crystal	symmetry	theory	phonon band center [cm⁻¹]
ZnCoO2	R3m, #160	ML-r2SCAN+U	318
HgScS2	R-3m, #166	ML-r2SCAN+rVV10	183
Ba3SrBi6Se13	P2_1/m, #11	ML-r²SCAN	99
RbGdCl4	P-1, #2	ML-r2SCAN+rVV10	136
SrBi2Al4O12	I4/m	ML-r²SCAN	411
lanthanum orthotantalate	P2_1/c, #14	ML-r²SCAN	332
Na2Mg2Si2O7	Pnnm, #58	ML-r²SCAN	444
YTl4BrCl6	P1, #1	ML-r2SCAN+rVV10	98
Ba2MnZrS6	P2_1/c, #14	ML-r²SCAN	177
Ba4O3S	R-3m	ML-r2SCAN+rVV10	156
RaSbF7	P2_1/m, #11	ML-r²SCAN	275
ScAgS2	P2_1/c, #14	ML-r²SCAN	182
Ca3SbP	Pnma, #62	ML-r²SCAN	159
Ca3Sc2(SeO3)6	R-3c	ML-r²SCAN	357
BaCa3Ge2	Pmc2_1, #26	ML-r²SCAN	125
Nd2Hf2O7	Fd-3m	ML-r²SCAN	314
HgBa2Te2S	Cmc21	ML-r2SCAN+rVV10	98
Sr3MoO6	R-3, #148	ML-r²SCAN	307
Y2Zn2O5	Pnma	ML-r²SCAN	304
Co9Ti3Si16B2O50	P1, #1	ML-r2SCAN+U	503
CaCu3Rh2Sb2O12	Pn-3, #201	ML-r2SCAN+U	366
In3Bi2	P-3m1, #164	ML-r2SCAN+rVV10	70.7
Ba4SnRu3O12	R-3m, #166	ML-r²SCAN	301
ZrGa2	I4_1/amd, #141	ML-r²SCAN	159
Na2H7P3O9	P-1, #2	ML-r²SCAN	807
ScFe3Br4O4	I-4, #82	ML-r2SCAN+rVV10	259
BaAg2RuF8	P2/m, #10	ML-r²SCAN	228
La4N2SeS2	C2/m	ML-r²SCAN	202
Bi3Al3ZrTe8	R-3m, #166	ML-r2SCAN+rVV10	115
UGa2O6	C2/c, #15	ML-r2SCAN+rVV10	363
MgHgGe2As3P	P-1, #2	ML-r²SCAN	182
MnC2O6	Pbcn, #60	ML-r2SCAN+U	609